Neural-network predictions for materials that may not exist (not first-principles results).

When MgBi2Al2O7 in C2 is calculated with ML-r2SCAN, the strongest infrared line wavenumber is 641 cm⁻¹.